Approximate values: calculated results with some random noise added.

As for B on Al's site next to O on N's site in wurtzite AlN (P63mc), the complex binding energy for neutral pair from neutral constituents (energy cost of separating the pair) with approximate HSE comes out at about 1.35 eV.
This section concerns Bi in place of Ge or Si at the interface of Ge on Si(111) (1.95×10¹⁴ per cm²), whose dopant segregation energy (interface minus Si bulk) in approximate HSE is 0.0 eV.
Question: For fluorine diffusing interstitially in ordered ferroelectric Hf₀.₅Zr₀.₅O₂ (q = -1), what is the diffusion barrier in the (0 1 0) plane (upper limit) in approximate r²SCAN? Answer: 1.5 eV.
According to approximate r2SCAN+rVV10 with HSE06 band edges, the VBM of the bottom layer relative to the top layer for a WSeS/SbI₃ heterobilayer (remark: this method failed a lab check: barrier for holes) equals -0.32 eV.
Method: approximate HSE; property: (0/1−) CTL below the CBM; structure: the vacancy-lithium pair (V_{Be}–Li_{Be}) in α-beryllium monoxide (remark: Li_Be–v_Be can rearrange into a lower defect); value: about 8.30 eV.
With the approximate HSE functional, the band offset shift (AlN − GaN) for H as an interstitial at the interface of AlN on GaN(0001) (2.85×10¹⁴ per cm²) works out to about -0.16 eV.
For the segregation energy E_seg from the GaN interior for substitutional Bi on the N site at the In₀.₂₅Ga₀.₇₅N/GaN(0001) interface (impurity sheet density 2.85×10¹⁴ cm⁻²), the approximate r²SCAN value is about -0.7 eV.
Based on approximate HSE, the (1+/0) CTL above the VBM for hafnium replacing aluminum (Hf_{Al}) in alpha-aluminum(III) oxide (No. 167) is estimated at 6.82 eV.
Approximate HSE (1−/3−) CTL below the CBM for F on O's site next to interstitial O in HfO2 (Pca21) (remark: F_O–O_i(-1) has rearranged away from the named sites; the host may rearrange around F_O–O_i(-3)): about 0.7 eV.
